Learned estimates of DFT results for materials that may not exist (not first-principles results)

formula  space group  method  m_h* [m₀]
barium magnesium tin selenide (Ba2MgSnSe5)  Cmc21  ML-r2SCAN+rVV10  1.39